| Compound | Symmetry | Functional | Heat of formation [eV atom⁻¹] |
|---|---|---|---|
| rhombohedral K$_{3}$PO$_{3}$Te | R3c | ML-r2SCAN | -2.00 |
| rhombohedral Ti$_{3}$B$_{2}$C$_{2}$ | R-3m | ML-r2SCAN | -1.01 |
| monoclinic La$_{4}$SiSb | P2$_{1}$/m | ML-r2SCAN | -0.77 |
| orthorhombic LiAl$_{2}$PS$_{2}$ | Cmc2$_{1}$ | ML-r2SCAN | -1.17 |